ML-r2SCAN with HSE06 band edges predicts that Al on Zn's site in Zn3CdS4 [I-42m] (in the growth that favours it most) (remark: further charges may be stable) has an energy of defect formation with the Fermi level at the gap centre of -0.42 eV.

an ML model of the study of a defect (r2SCAN, against HSE06's band edges) gives a Cᵢ center in Ca₃Al₃SbSi₂O₁₄ [P321, no. 150] (remark: further charges may be stable) a defect formation energy at mid-gap under the most favorable growth conditions of 4.20 eV.

ML-r2SCAN with HSE06 band edges predicts that a Si_S center in SiSO₄ [C2, no. 5] (defect formation energy minimized over growth conditions) (remark: further charges may be stable) has an energy of defect formation with the Fermi level at the gap centre of 3.93 eV.

ML-r2SCAN with HSE06 band edges gives a Cu_Zn center in ZnBe₃Se₄ [P4̄3m, no. 215] (defect formation energy minimized over growth conditions) (remark: further charges may be stable) an energy of defect formation with the Fermi level at the gap centre of -0.21 eV.

an ML model of the study of a defect (r2SCAN, against HSE06's band edges, with one trapped carrier's self-interaction removed) gives Y on V's site in Bi24V2O41 [P222] (remark: further charges may be stable) a defect formation energy at mid-gap under the most favorable growth conditions of 1.47 eV.

ML-r2SCAN+rVV10 with HSE06 band edges gives a C_P center in SrIn₂P₂ [P6₃/mmc, no. 194] (defect formation energy minimized over growth conditions) (remark: further charges may be stable) an energy of defect formation with the Fermi level at the gap centre of 1.84 eV.

ML-r2SCAN with HSE06 band edges predicts that a F_S center in stannite Cu₂HgSnS₄ (defect formation energy minimized over growth conditions) (remark: further charges may be stable) has an energy of defect formation with the Fermi level at the gap centre of 0.88 eV.

ML-r2SCAN with HSE06 band edges gives a F_O center in NdMoO₄Br [P1̄, no. 2] (defect formation energy minimized over growth conditions) (remark: further charges may be stable) an energy of defect formation with the Fermi level at the gap centre of 1.06 eV.

ML-r2SCAN with HSE06 band edges predicts that a Sn_Hg center in Na₆Sn₃Hg₃Se₈S₄ [Pc, no. 7] (defect formation energy minimized over growth conditions) (remark: further charges may be stable) has an energy of defect formation with the Fermi level at the gap centre of 0.49 eV.

ML-r2SCAN+rVV10 with HSE06 band edges gives Ca on S's site in Zn4(P2S6)3 [C2/m] (in the growth that favours it most) (remark: further charges may be stable) an energy of defect formation with the Fermi level at the gap centre of 2.42 eV.

an ML model of the study of a defect (r2SCAN, against HSE06's band edges) gives a P_S center in Sr₂MgO₂(SO₄) [P2₁, no. 4] (remark: further charges may be stable) a defect formation energy at mid-gap under the most favorable growth conditions of -0.22 eV.

ML-r2SCAN+rVV10 with HSE06 band edges gives an In_Cu center in BaYCuSe₃ [Cmcm, no. 63] (defect formation energy minimized over growth conditions) (remark: further charges may be stable) an energy of defect formation with the Fermi level at the gap centre of 1.36 eV.

ML-r2SCAN with HSE06 band edges predicts that a Cu_Zn center in AgZn₂AlS₄ [I4̄, no. 82] (defect formation energy minimized over growth conditions) (remark: further charges may be stable) has an energy of defect formation with the Fermi level at the gap centre of -0.01 eV.

an ML model of the study of a defect (r2SCAN, against HSE06's band edges, with one trapped carrier's self-interaction removed) gives a Sr_Y center in YRh₃O₆ [P2₁2₁2₁, no. 19] (remark: further charges may be stable) a defect formation energy at mid-gap under the most favorable growth conditions of 0.01 eV.

an ML model of the study of a defect (r2SCAN, against HSE06's band edges) gives a Hᵢ center in Cu₂SiSe₃ [P1, no. 1] (remark: further charges may be stable) a defect formation energy at mid-gap under the most favorable growth conditions of 1.36 eV.

an ML model of the study of a defect (r2SCAN, against HSE06's band edges) gives Pb on Zr's site in Zr3N4 [Pnma] (remark: further charges may be stable) a defect formation energy at mid-gap under the most favorable growth conditions of 3.79 eV.

ML-r2SCAN with HSE06 band edges predicts that Nb vacancy in Sr4GaNbO8 [P21/c] (in the growth that favours it most) (remark: further charges may be stable) has an energy of defect formation with the Fermi level at the gap centre of 2.35 eV.

ML-r2SCAN+rVV10 with HSE06 band edges gives a Sᵢ center in Sn₃S₄ [C2/m, no. 12] (defect formation energy minimized over growth conditions) (remark: further charges may be stable) an energy of defect formation with the Fermi level at the gap centre of 1.16 eV.

ML-r2SCAN with HSE06 band edges gives a Sb_Se center in CdSe₂ [Pa3̄, no. 205] (defect formation energy minimized over growth conditions) (remark: further charges may be stable) an energy of defect formation with the Fermi level at the gap centre of 1.71 eV.

ML-r2SCAN with HSE06 band edges predicts that a V_N center in ThMgAsN [R3̄m, no. 166] (defect formation energy minimized over growth conditions) (remark: further charges may be stable) has an energy of defect formation with the Fermi level at the gap centre of 0.40 eV.

an ML model of the study of a defect (r2SCAN+rVV10, against HSE06's band edges) gives an Al_Zn center in ZnTe [P6₄22, no. 181] (remark: further charges may be stable) a defect formation energy at mid-gap under the most favorable growth conditions of 0.43 eV.

ML-r2SCAN+rVV10 with HSE06 band edges predicts that interstitial Cs in CsLaSe2 [R-3m] (in the growth that favours it most) (remark: further charges may be stable) has an energy of defect formation with the Fermi level at the gap centre of 1.21 eV.

ML-r2SCAN+rVV10 with HSE06 band edges predicts that a Sc_Bi center in ScBiTe₃ [R3, no. 146] (defect formation energy minimized over growth conditions) (remark: further charges may be stable) has an energy of defect formation with the Fermi level at the gap centre of 0.09 eV.

ML-r2SCAN+rVV10 with HSE06 band edges gives a Pm_K center in K₂Te [Fm3̄m, no. 225] (defect formation energy minimized over growth conditions) (remark: further charges may be stable) an energy of defect formation with the Fermi level at the gap centre of -0.23 eV.

ML-r2SCAN with HSE06 band edges gives a Zn_Sc center in Sc₂O₃ [Pnma, no. 62] (defect formation energy minimized over growth conditions) (remark: further charges may be stable) an energy of defect formation with the Fermi level at the gap centre of 0.70 eV.

ML-r2SCAN+rVV10 with HSE06 band edges predicts that an Alᵢ center in Cd₄AlPTe₄ [P3, no. 143] (defect formation energy minimized over growth conditions) (remark: further charges may be stable) has an energy of defect formation with the Fermi level at the gap centre of 2.18 eV.

ML-r2SCAN with HSE06 band edges gives an O_N center in C₉H₅N [P1̄, no. 2] (defect formation energy minimized over growth conditions) (remark: further charges may be stable) an energy of defect formation with the Fermi level at the gap centre of 1.26 eV.

ML-r2SCAN+rVV10 with HSE06 band edges predicts that a Te_Bi center in BiCuSnSe₃ [P2₁/m, no. 11] (defect formation energy minimized over growth conditions) (remark: further charges may be stable) has an energy of defect formation with the Fermi level at the gap centre of 0.93 eV.

an ML model of the study of a defect (r2SCAN, against HSE06's band edges) predicts that a La_Ta center in LuTaO₄ [P2/c, no. 13] (remark: further charges may be stable) has a defect formation energy at mid-gap under the most favorable growth conditions of 1.85 eV.

an ML model of the study of a defect (r2SCAN+rVV10, against HSE06's band edges, with one trapped carrier's self-interaction removed) predicts that Pb on Bi's site in Ba3ScBi3 [Cmce] (remark: further charges may be stable) has a defect formation energy at mid-gap under the most favorable growth conditions of 0.66 eV.

ML-r2SCAN with HSE06 band edges gives a F_O center in YTaO₄ [P2/c, no. 13] (defect formation energy minimized over growth conditions) (remark: further charges may be stable) an energy of defect formation with the Fermi level at the gap centre of -0.75 eV.

ML-r2SCAN with HSE06 band edges predicts that Mg on In's site in InGa7As8 [F-43m] (in the growth that favours it most) (remark: further charges may be stable) has an energy of defect formation with the Fermi level at the gap centre of 0.32 eV.